Estimates, from a fitted model

# ML-estimated energy of formation [eV/atom]; ML-estimated atomic volume Ω [Å³]; ML-estimated Young's modulus [GPa]
calcium magnesium nitride Ca<sub>2</sub>MgN<sub>2</sub> is -0.94 16.01 120
PrCoO<sub>2.938</sub>N<sub>0.03</sub> is -2.55 10.90 200
indium lanthanum nitride In<sub>0.2</sub>La<sub>0.8</sub>N<sub>0.94</sub> is -1.33 17.65 140
GdCu13 is -0.07 13.00 130
O<sub>14</sub>STe<sub>4</sub>Y<sub>2</sub> [P-1] is -1.97 14.51 67
platinum carbide Pt<sub>4</sub>C<sub>5</sub> is 0.30 11.96 210
calcium silicide Ca<sub>8</sub>Si<sub>3</sub> is -0.44 30.4 49
LaNaCs$_2$F$_6$ is -3.59 19.64 43
TaGaB [Cmcm] is -0.46 12.57 300
AuAl<sub>4</sub> intermetallic [Aea2] is -0.27 17.20 120
KNaNiO2 is -1.43 16.36 51
manganese selenide Mn<sub>2</sub>Se is -0.42 16.43 79
osmium tetrabromide is -0.31 29.1 20
AgBCr is -0.06 11.71 210
vanadium phosphide V<sub>3</sub>P<sub>2</sub> is -0.86 13.09 270
Li1.29In0.71 is -0.26 18.90 50
NaMoBrO6 is -1.11 14.68 43
As<sub>2</sub>Se<sub>5</sub>Si is -0.29 27.0 27
SbBr5 is -0.47 36.6 12
strontium cerium gadolinium oxide SrCe<sub>0.98</sub>Gd<sub>0.02</sub>O<sub>2.975</sub> is -3.54 15.74 140
cerium oxyfluoride is -4.15 15.42 140
cesium magnesium bromide Cs<sub>2</sub>MgBr<sub>4</sub> is -2.04 37.7 17
Se<sub>0.78</sub>Te<sub>0.22</sub> [P3<sub>1</sub>21] is -0.02 27.6 35
NiSn<sub>3</sub> intermetallic is -0.19 21.1 100